Surrogate-model predictions

Compound; Space group; System; Functional; Result
diamond cubic Si; Fd-3m; interstitial Be atom immediately neighbouring interstitial Mn; ML-HSE06; equilibrium binding energy at the conduction band's bottom 0.99 eV
CuAu-I ordered InGaAs2; P-4m2; Mg on Ga's site next to a vacancy of In, an ordered alloy; estimated HSE06; binding energy (positive if they attract) (Mg_Ga(-1) + v_In(-1) → Mg_Ga–v_In(-2)) 0.02 eV
HfO2; Pca21; P substituting for O immediately neighbouring one O atom in an interstitial position; ML-HSE06; association energy for P_O(+1) + O_i(-2) → P_O–O_i(-1) 1.86 eV
cubic Y2O3; -; 1NN complex of one C atom in place of a host O atom with I at a site normally held by O; estimated HSE06; fixed-charge binding energy for C_O(+2) + I_O(+1) → C_O–I_O(+3) 0.67 eV
Hf0.5Zr0.5O2 in hafnia's polar orthorhombic form, with Hf and Zr in alternate (001) planes; -; complex of C on the Zr site and Mn replacing a Hf atom; estimated HSE06; complex binding energy for total charge -5 0.02 eV
monoclinic ZrO2; P21/c; Ca_Zr-Mg_Zr pair; ML-estimated HSE06; binding energy of the -4 complex -0.58 eV
zinc-blende ZnS; -; Cr_i-O_i pair; ML-HSE06; fixed-charge binding energy for Cr_i(+1) + O_i(-2) → Cr_i–O_i(-1) 1.38 eV
beta-Ga2O3; C2/m; complex of lithium at a gallium site and molybdenum on the gallium site; ML-predicted HSE06; energy gain upon Li_Ga(-2) + Mo_Ga(+1) → Li_Ga–Mo_Ga(-1) 1.05 eV
4H-SiC; P63mc; F on C's site next to O on C's site; estimated HSE06; binding energy of the complex formed via F_C(+3) + O_C(+2) → F_C–O_C(+5) -1.98 eV
hexagonal La2O3; P-3m1; C on La's site next to Sr on La's site; ML-predicted HSE06; stabilization energy of the pair in C_La(-3) + Sr_La(-1) → C_La–Sr_La(-4) -0.05 eV
theta-Al2O3; -; Sc substituting for Al with Zn substituting for Al as its nearest neighbour; estimated HSE06; binding energy for all-neutral constituents 0.12 eV
α-GaN; -; In_Ga-Sn_Ga pair; ML-predicted HSE06; binding energy for all-neutral constituents -0.02 eV
2H-WS2; -; Zn at a W site beside substitutional Cl on the S sublattice; ML-predicted HSE06; charge-conserving binding energy for Cl_S(+1) + Zn_W(-2) → Cl_S–Zn_W(-1) 1.69 eV
molybdenite (MoS2); P63/mmc; Ga on the S site next to Re on the Mo site; ML-estimated HSE06; pair binding energy for a Fermi level at the valence band's top 0.21 eV
zinc-blende GaAs; -; Cl_As-Zr_Ga pair; ML-estimated HSE06; Fermi-level-dependent binding energy at mid-gap -0.13 eV
zinc-blende SiGe; F-43m; P_Ge-K_i pair, an ordered alloy; ML-HSE06; energy gain upon P_Ge(+1) + K_i(+1) → P_Ge–K_i(+2) -0.35 eV
cubic Sc2O3; -; Be on Sc's site next to W on Sc's site; ML-HSE06; stabilization energy of the pair in Be_Sc(-1) + W_Sc(+3) → Be_Sc–W_Sc(+2) 1.34 eV
zinc-blende InP; -; P-on-In substitution and F substituting for P on neighbouring sites; ML-estimated HSE06; binding energy (Fermi level at the valence band's top) -0.22 eV
alpha-quartz SiO2; P3221; nearest-neighbor pair of a Ca_Si substitution and Ag in place of one Si atom; ML-HSE06; binding energy of the pair in charge state +1 2.61 eV
β-Si3N4; P63/m; complex of Te on the N sublattice and Ta at a site normally held by Si at nearest-neighbour separation; ML-estimated HSE06; binding energy for Ta_Si(0) + Te_N(+1) → Ta_Si–Te_N(+1) 0.77 eV
BN; F-43m; complex of substitutional Ba on the B sublattice and a Fe atom occupying a B site; surrogate HSE06; binding energy associated with Ba_B(+1) + Fe_B(0) → Ba_B–Fe_B(+1) 1.07 eV
rock-salt MgO; -; P_O-Zr_Mg pair; surrogate HSE06; binding energy associated with P_O(+1) + Zr_Mg(+2) → P_O–Zr_Mg(+3) -0.61 eV
zinc-blende AlAs; -; single Re atom replacing Al as a nearest neighbour of an extra Co atom between lattice sites; surrogate HSE06; binding energy when E_F lies at mid-gap 0.36 eV
cubic diamond (C); -; single P atom replacing C in the first coordination shell of interstitial Li; surrogate HSE06; charge-neutral pair binding energy 2.61 eV